Learned estimates of DFT results for possibly hypothetical materials.

[ML-DFT (r2SCAN)] monoclinic La4CaBa8 (space group C2/m): density = 3.89 g/cm³
[ML-DFT (r2SCAN)] monoclinic Zr2Mn3Ni25Ge6Ir (space group C2/m): interband ε2 (1 eV) = 48.8
[ML-r2SCAN shifted to the HSE06 gap] NaAuS4O14 (space group Cmc21): onset of direct absorption at 10 per μm = 3.81 eV
[ML-DFT (r2SCAN)] tetragonal PdNb3Mn4 (space group P4/mmm): daylight through a 10 nm film = 17.1 %
[ML-DFT (r2SCAN)] tetragonal PdNi2Nb2 (space group P4/mbm): elastic constant (C12) = 161 GPa
[ML-r2SCAN+U] orthorhombic VSi2O7 (space group Fdd2): Debye temperature = 460 K
[ML-DFT (r2SCAN)] tetragonal TiCO4 (space group I-4m2): electron Frohlich coupling = 2.60
[ML-DFT (r2SCAN)] tetragonal Zn6CrTi (space group P4/mmm): largest spin moment within a sphere = 3.33 μB
[ML-DFT (r2SCAN)] tetragonal RuPd6Ag (space group P4/mmm): interband ε2 (1.5 eV) = 38.1
[ML-r2SCAN+rVV10 shifted to the HSE06 gap] monoclinic ScAgLi2Br6 (space group C2): refractive index at 589 nm = 1.99
[ML-DFT (r2SCAN)] monoclinic GaAgY2 (space group P2_1/m): interband ε2 (3 eV) = 7.32
[ML-DFT (r2SCAN)] tetragonal SbAsGe (space group I4_1md): density = 5.62 g/cm³
[ML-r2SCAN+rVV10] Bi2GeO5(110) grown on trigonal SiO2(01-11): shortest distance across = 1.61 Å
[ML-DFT (r2SCAN)] Ni12ZnGe3 (space group P4/mmm): states at Fermi level = 0.571 per eV per atom
[ML-r2SCAN+rVV10] Cu3Au(111)/PbWO4(101) interface (remark: this method failed a lab check): contact angle = 130 degrees
[ML-DFT (r2SCAN)] trigonal In3Mg7Lu2Ge5 (space group P3m1): interband ε2 (1.25 eV) = 23.1